Machine-learning estimates, not calculations

## tetragonal ZrO2, +6 state of Mo in interstitial configuration
estimated r2SCAN results
rate-limiting migration barrier: 2.66 eV

## bulk 2H-MoS2, substitutional Nb on the Mo site paired with Ga occupying one Mo site at nearest-neighbour distance
ML-HSE06 results
remark: shallow levels aren't counted
charge transition level (-1/-2) below the conduction band minimum: 0.79 eV

## 4H-SiC (P63mc), nearest-neighbour pair of Te substituting for C and Li at an interstitial site
estimated HSE06 results
remark: shallow levels aren't counted
transition level above valence band (+3/+1): 1.71 eV

## β-Si3N4, H interstitial beside Ca replacing a Si atom
ML-predicted HSE06 results
reaction energy gain for Ca_Si(0) + H_i(+1) → Ca_Si–H_i(+1): 1.26 eV

## cubic BAs (F-43m), Ti_B substitutional defect as a nearest neighbour of the Y-on-B substitution
surrogate HSE06 results
binding energy (attraction positive) for Ti_B(+1) + Y_B(0) → Ti_B–Y_B(+1): 0.18 eV

## ZnTe (F-43m), nearest-neighbor pair of a C_i interstitial and substitutional P on the Te sublattice
ML-predicted HSE06 results
pair binding energy for a Fermi level at the conduction band's bottom: -0.36 eV

## zinc-blende SiGe (F-43m), complex of a K atom occupying a Si site and Sn replacing a Ge atom, an ordered alloy
ML-HSE06 results
remark: shallow levels aren't counted
thermodynamic 0/-1 level above the valence band: 0.46 eV

## bixbyite In2O3, one Ca atom in place of a host In atom and Ca occupying one In site side by side
ML-predicted HSE06 results
charge-conserving binding energy for Ca_In(0) + Ca_In(0) → Ca_In–Ca_In(0): 0.9 eV

## hafnon, HfSiO4, Zn-on-Si substitution immediately neighbouring Mg on the Si sublattice
ML-estimated HSE06 results
binding energy associated with Mg_Si(-2) + Zn_Si(-1) → Mg_Si–Zn_Si(-3): -0.24 eV

## zinc-blende GaSb, complex of sodium in place of one gallium atom and titanium at a gallium site
estimated HSE06 results
binding energy of the neutral pair: 1.12 eV

## zinc-blende GaAs (F-43m), first-neighbour pair formed by Zr occupying one Ga site and Fe at an interstitial site
ML-HSE06 results
pair binding energy at total charge +1: 0.16 eV

## SnO (P4/nmm), interstitial Ge diffusion, tetragonal, charge +4
surrogate r2SCAN results
migration barrier: 1.21 eV

## monoclinic Ga2O3, N at an interstitial site paired with Be on the Ga sublattice at nearest-neighbour distance
ML-estimated HSE06 results
remark: shallow levels aren't counted
position of the +3/+2 level above the VBM: 0.36 eV

## zinc-blende ZnS, interstitial Sc atoms carrying total charge +3
ML-r2SCAN results
kinetic barrier to long-range diffusion: 1.4 eV

## germanium, first-neighbour pair formed by one P atom in place of a host Ge atom and the Cl interstitial
ML-predicted HSE06 results
remark: shallow levels aren't counted
transition level above valence band (+2/+1): 0.27 eV

## Hf0.5Zr0.5O2 in hafnia's polar orthorhombic form, with Hf and Zr in alternate (001) planes, complex of substitutional Hf on the O site and the Zn-on-Hf substitution at nearest-neighbour separation
ML-estimated HSE06 results
binding energy with the Fermi level at the host's own trapped hole's level: 2.46 eV